Estimates for ideal, clean interfaces

According to ML-estimated r2SCAN+rVV10, Al(110) [Fm-3m] grown on SrGa4(112) [I4/mmm] has an ideal work of separation of 1.33 J m-2.
According to ML-estimated r2SCAN+rVV10, FeB(110) [Pnma] grown on RbLaS2(10-14) [R-3m] (remark: this method failed a lab check: work of separation) has an ideal work of separation of 0.6 J m-2.
According to ML-estimated r2SCAN+rVV10, CuPd(110) in contact with CoSi(110) (remark: this method has passed no lab check, and failed one on pairs that react) has an ideal work of separation of 3.57 J m-2.
According to ML-estimated r2SCAN+rVV10, Mg(10-10) [P6_3/mmc] grown on LaRu2(110) [Fd-3m] has an ideal work of separation of 2.42 J m-2.
At the ML-estimated r2SCAN+rVV10 level, Ag2O(100) [Pn-3m] grown on NiF2(100) [P4_2/mnm] shows an ideal work of separation of 1.22 J m-2.
At the ML-estimated r2SCAN+rVV10 level, ThRh3(110) [Pm-3m] grown on KTbS2(10-14) [R-3m] (remark: this method failed a lab check: work of separation) shows an ideal work of separation of 1.95 J m-2.
According to ML-estimated r2SCAN+rVV10, PbTe(111) [Fm-3m] grown on SrMoO4(112) [I4_1/a] has an ideal work of separation of 0.29 J m-2.
According to ML-estimated r2SCAN+rVV10, Ba2NF(10-14) [R-3m] grown on Cu3NbS4(100) [P-43m] has an ideal work of separation of 1.39 J m-2.
According to ML-estimated r2SCAN+rVV10, Pd4Se(110) [P-42_1c] grown on VRh3(100) [Pm-3m] has an ideal work of separation of 4.58 J m-2.
According to ML-estimated r2SCAN+rVV10, MoO2(010) [P2_1/c] grown on AgBr(110) [Fm-3m] (remark: this method failed a lab check: work of separation) has an ideal work of separation of 0.5 J m-2.
At the ML-estimated r2SCAN+rVV10 level, KBr(100) [Fm-3m] grown on RbH(100) [Fm-3m] shows an ideal work of separation of 0.18 J m-2.
According to ML-estimated r2SCAN+rVV10, Ce(111) in contact with Hf-terminated SrHfO3(101) (remark: this method failed a lab check: a work of adhesion's change between two substrates) has an ideal work of separation of 1.84 J m-2.
According to ML-estimated r2SCAN+rVV10, Co2AlSi2(11-20) [P-3m1] grown on ErMg(110) [Pm-3m] has an ideal work of separation of 3.06 J m-2.
According to ML-estimated r2SCAN+rVV10, Ibam V6Si5(110) on Im-3m Li(110) has an ideal work of separation of 2.18 J m-2.
According to ML-estimated r2SCAN+rVV10, NdS(100) [Fm-3m] grown on ZnP2(001) [P4_32_12] (remark: this method failed a lab check: work of separation) has an ideal work of separation of 0.84 J m-2.
According to ML-estimated r2SCAN+rVV10, GaGeTe(0001) [R-3m] grown on RaF2(111) [Fm-3m] has an ideal work of separation of 0.52 J m-2.